Estimated by a model fitted to DFT

Fm-3m Al(100) on I-42d ZnSnAs2(110) by ML-estimated r2SCAN+rVV10 (remark: this method failed a lab check: work of separation) → interface separation energy 1.1 J/m²
cubic LaS(100) deposited on tetragonal In(101) by ML-estimated r2SCAN+rVV10 → interface separation energy 1.2 J/m²
I4/mmm TaNi2(001) on Fm-3m ErSb(100) by ML-estimated r2SCAN+rVV10 → interface separation energy 2.8 J/m²
P21/m ZrTe3(001) on P63/mmc MoSe2(0001) by ML-estimated r2SCAN+rVV10 (remark: this method failed a lab check: work of separation) → interface separation energy 0.3 J/m²
cubic Yb(100) deposited on trigonal TiTe2(0001) by ML-estimated r2SCAN+rVV10 → interface separation energy 1.6 J/m²
cubic Al(100) deposited on cubic NiAl(110) by ML-estimated r2SCAN+rVV10 → interface separation energy 2.8 J/m²
hexagonal Ru(10-10) deposited on orthorhombic Au2O3(110) by ML-estimated r2SCAN+rVV10 (remark: this method failed a lab check: work of separation) → interface separation energy 4.1 J/m²
tetragonal RuO2(110) deposited on orthorhombic FeAl3Si2(001) by ML-estimated r2SCAN+rVV10 → interface separation energy 4 J/m²
cubic BaNbO3(110) deposited on tetragonal Cu2ZnSiTe4(103) by ML-estimated r2SCAN+rVV10 (remark: this method failed a lab check: work of separation) → interface separation energy 0.9 J/m²
Fm-3m Al(100) on P63/mcm Ti5Si3(10-10) by ML-estimated r2SCAN+rVV10 → interface separation energy 3.5 J/m²
cubic LaPd3(110) deposited on hexagonal Ti3Al(20-21) by ML-estimated r2SCAN+rVV10 → interface separation energy 3.8 J/m²
cubic Pb(100) deposited on trigonal Ge2As2Te5(0001) by ML-estimated r2SCAN+rVV10 (remark: this method failed a lab check: work of separation) → interface separation energy 0.5 J/m²
Zr(0001)/VN(110) by ML-estimated r2SCAN+rVV10 (remark: this method has passed no lab check, and failed one on pairs that react) → work of interfacial separation per unit area 4.8 J/m²
P4mm BaTiO3(100) on R-3m KTbS2(0001) by ML-estimated r2SCAN+rVV10 → interface separation energy 0.5 J/m²
hexagonal MoP(10-10) deposited on cubic Hg3S2Cl2(100) by ML-estimated r2SCAN+rVV10 (remark: this method failed a lab check: work of separation) → interface separation energy 1 J/m²
P-6m2 MoP(0001) on I41/amd MoB(001) by ML-estimated r2SCAN+rVV10 → interface separation energy 5.6 J/m²
Rh(001) on Sc2Si2O7(110) (thortveitite structure) by ML-estimated r2SCAN+rVV10 (remark: this method failed a lab check: a work of adhesion's change between two substrates) → work of interfacial separation per unit area 1.2 J/m²
cubic FeNi3(100) deposited on cubic V3Ge(100) by ML-estimated r2SCAN+rVV10 → interface separation energy 5 J/m²
cubic ScNiBi(110) deposited on orthorhombic LaCrO3(100) by ML-estimated r2SCAN+rVV10 → interface separation energy 1.8 J/m²
Fd-3m ZrW2(110) on I4/mcm Ir3Si(110) by ML-estimated r2SCAN+rVV10 → interface separation energy 6.6 J/m²
cubic ZnS(100) deposited on cubic K2Pt(110) by ML-estimated r2SCAN+rVV10 → interface separation energy 0.9 J/m²
Re(0001)/Ta2Si(112) by ML-estimated r2SCAN+rVV10 (remark: this method has passed no lab check, and failed one on pairs that react) → work of interfacial separation per unit area 4.7 J/m²
cubic TaN(100) deposited on orthorhombic ThSe2(100) by ML-estimated r2SCAN+rVV10 (remark: this method failed a lab check: work of separation) → interface separation energy 1.3 J/m²
Pm-3m HfRu(110) on R-3m NaRhO2(10-14) by ML-estimated r2SCAN+rVV10 (remark: this method failed a lab check: work of separation) → interface separation energy 3.1 J/m²
Cmcm TiSi2(010) on Fm-3m NbN(100) by ML-estimated r2SCAN+rVV10 → interface separation energy 2.6 J/m²
monoclinic TaAs2(10-1) deposited on tetragonal CuInSe2(101) by ML-estimated r2SCAN+rVV10 (remark: this method failed a lab check: work of separation) → interface separation energy 0.5 J/m²
Ce(001)/HfGeO4(001) by ML-estimated r2SCAN+rVV10 (remark: this method failed a lab check: a work of adhesion's change between two substrates) → work of interfacial separation per unit area 2.9 J/m²
P42/mnm RuIn3(101) on Pm-3m SrZrO3(110) by ML-estimated r2SCAN+rVV10 → interface separation energy 1 J/m²
Mg(0001) on Ta3N5(110) (pseudobrookite structure) by ML-estimated r2SCAN+rVV10 (remark: this method failed its lab check) → work of interfacial separation per unit area 1.1 J/m²
cubic Cu3NbSe4(100) deposited on orthorhombic SrHfO3(010) by ML-estimated r2SCAN+rVV10 → interface separation energy 1.1 J/m²
trigonal Ta2N(11-2-1) deposited on tetragonal FePt(101) by ML-estimated r2SCAN+rVV10 → interface separation energy 4 J/m²
cubic NiAl(110) deposited on rhombohedral TlBiS2(10-14) by ML-estimated r2SCAN+rVV10 (remark: this method failed a lab check: work of separation) → interface separation energy 1.3 J/m²